# Estimates from a network trained on simulations (not simulated directly)

YRhAsO in P4/nmm
functional: ML-r²SCAN
width of the hyperbolic region: 0.502 eV

V$_2$Fe$_5$Rh in I4/mmm
functional: ML-r²SCAN
width of the hyperbolic region: 0.000 eV

YCo$_2$GeB in I4mm
functional: ML-r²SCAN
width of the hyperbolic region: 0.000 eV

Y$_2$CoCu$_3$As$_2$Br in Pmmn
functional: ML-r²SCAN
width of the hyperbolic region: 0.000 eV

Ti$_6$GeMoAuN$_6$ in P1
functional: ML-r²SCAN
width of the hyperbolic region: 0.000 eV

ZrCaP$_2$ in P4/mmm
functional: ML-r²SCAN
width of the hyperbolic region: 0.000 eV

Y4Mg2ZnIn in P1
functional: ML-r²SCAN
width of the hyperbolic region: 0.000 eV

Zn$_4$Ga$_5$Ag$_3$Mo in P-1
functional: ML-r²SCAN
width of the hyperbolic region: 0.000 eV

NbIrPt$_2$ in P4/mmm
functional: ML-r²SCAN
width of the hyperbolic region: 0.000 eV

MgIn3Pb16 in I4mm
functional: ML-r²SCAN
width of the hyperbolic region: 0.000 eV

Zr$_2$V$_6$In$_3$GaB$_{12}$ in P4$_2$/mcm
functional: ML-r²SCAN
width of the hyperbolic region: 0.000 eV

YRu$_2$Bi$_2$C in P4/mmm
functional: ML-r²SCAN
width of the hyperbolic region: 0.000 eV